strontium iridium oxide Sr3Ir2O9 [R-3m]
functional: ML-HSE06
estimated VBM–CBM gap: 2.00 eV

non-crystalline Se-Sb-Al-Ge (26 at.% Sb, 21 at.% Al and 19 at.% Ge, balance Se)
functional: ML-r²SCAN+rVV10
remark: a learned potential made the glass
energy of formation ΔE_f: -0.39 eV/atom

Fm-3m ZrN(100) on Pnma YFeO3(110)
functional: ML-r²SCAN+rVV10
remark: this method failed a lab check
interfacial work of separation: 2.26 J/m2

Mg-Sn-Bi compound Mg6Sn5Bi [Immm]
functional: ML-PBEsol
K_0: 50.5 GPa

SnV2HfTm2O12 [Pc]
functional: ML-r²SCAN
remark: 4f levels left out
estimated VBM–CBM gap: 2.55 eV

trigonal BaMg2Bi2(10-11) with a cubic PbTe(100) overlayer
functional: ML-r²SCAN+rVV10
remark: this method failed a lab check
interfacial work of separation: 0.60 J/m2

thallium copper tantalum telluride Tl3Cu3Ta2Te8 [C2], (100) facet
functional: ML-r²SCAN
ionization potential (IP): 4.82 eV

amorphous In54Si30Zn16 oxide
functional: ML-r²SCAN+rVV10
remark: a learned potential made the glass
energy of formation ΔE_f: -2.16 eV/atom

Ni-Ti compound NiTi4 [C222_1], neutral nickel vacancy (V_Ni), Ni-rich
functional: ML-r²SCAN
energy of formation: 2.16 eV

V3Sn on top of Si(111), with Sr segregated at the interface
functional: ML-r²SCAN with HSE06 band edges
remark: this method failed a lab check
n-type Schottky barrier: 0.24 eV

Sn3Sc4GeO10 [P-1]
functional: ML-r²SCAN+U
K_0: 53 GPa

Fm-3m HfO2(111) on Fm-3m K2SnCl6(111)
functional: ML-r²SCAN+rVV10
remark: this method failed a lab check
interfacial work of separation: 0.37 J/m2

non-crystalline silicon magnesium strontium oxide (Si0.81Mg0.13Sr0.06O1.81)
functional: ML-HSE06
remark: a learned potential made the glass
estimated electronic gap counting tail states: 5.61 eV

RhAsS3 [Pnma], rhodium interstitial (Rh_i), in the growth that favours it most
functional: ML-r²SCAN with HSE06 band edges
remark: further charges may be stable
ΔH_f (E_F = E_VBM + E_g/2): 2.03 eV

strontium aluminum phosphide Sr3AlP3 [Cmce], aluminum-site silicon (Si_Al)
functional: ML-HSE06
remark: further charges may be stable
(1+/0) thermodynamic transition level above the valence band edge: 1.77 eV

lanthanum tungsten oxide La2WO6 [Pmn2_1], oxygen-site nitrogen (N_O)
functional: ML-r²SCAN with HSE06 band edges
remark: further charges may be stable
(1+/0) thermodynamic transition level above the valence band edge: 1.69 eV

non-crystalline SiScBON (24.7 at.% Si, 13 at.% Sc, 4.2 at.% B, 23.8 at.% O and 34.3 at.% N)
functional: ML-r²SCAN+rVV10
remark: a learned potential made the glass
density (d): 3.05 g/cm^3

Zn0.25Mg0.75S0.4375Te0.5625/CdSe0.25Te0.75 on CdTe(110)
functional: ML-HSE06 + spin-orbit coupling
remark: this method failed a lab check
conduction-band edge of CdSe0.25Te0.75 above that of Zn0.25Mg0.75S0.4375Te0.5625: -0.42 eV

silver zinc thallium telluride AgZnTlTe3 [C222_1], (310) facet
functional: ML-r²SCAN
ionization potential (IP): 5.13 eV

Pm-3m KZnF3(110) on Pm-3m SrZrO3(100)
functional: ML-r²SCAN+rVV10 with HSE06 band edges
valence-band edge of KZnF3 above that of SrZrO3: -2.11 eV

In0.25Ga0.75As0.1875Sb0.8125/InP0.625As0.375 interface (substrate: InP(110))
functional: ML-HSE06 + spin-orbit coupling
remark: this method failed a lab check
conduction-band edge of InAs0.375P0.625 above that of In0.25Ga0.75As0.1875Sb0.8125: -0.37 eV

Hf3Rh5 on top of Si(111), with Sn segregated at the interface
functional: ML-r²SCAN with HSE06 band edges
remark: this method failed a lab check
n-type Schottky barrier: 0.56 eV

amorphous InPrO3 on GaN
functional: ML-r²SCAN with hybrid band edges
remark: a learned potential made the glass; this method failed a lab check; 4f levels left out
conduction band offset (InPrO3 relative to GaN): -0.33 eV

CdNa2Br3Cl [P2/m]
functional: ML-r²SCAN+rVV10
ΔE_f: -1.56 eV/atom

Zr-Au compound ZrAu3 [I4/mmm]
functional: ML-r²SCAN
modulus of elasticity in shear: 43.5 GPa

rhombohedral Sb2Te3(0001) with a hexagonal V2AlC(0001) overlayer
functional: ML-r²SCAN+rVV10 with HSE06 band edges
remark: this method failed a lab check
n-type Schottky barrier: -0.27 eV

InY3O6 [P-1], neutral O vacancy, O-rich
functional: ML-r²SCAN
energy of formation: 4.88 eV

BRhO3 [P63/mmc]
functional: ML-r²SCAN
remark: without LO-TO splitting
highest phonon wavenumber at q = 0 (without LO–TO splitting): 1288 1/cm

Mn-Zn compound MnZn3 [Pm-3m], (221) facet
functional: ML-r²SCAN
γ_surf: 1.31 J/m2

NaSbO3/SrSnO3 interface (substrate: SrTiO3(001))
functional: an ML model of a dielectric-dependent hybrid + spin-orbit coupling
remark: this method failed a lab check
conduction-band edge of SrSnO3 above that of NaSbO3: 1.50 eV

RuSb on top of H-terminated diamond(111)
functional: ML-r²SCAN
interface energy: -0.24 J/m2

In(001)/ML SnO junction
functional: ML-r²SCAN+rVV10
W_ad (unrelaxed): 0.34 J/m2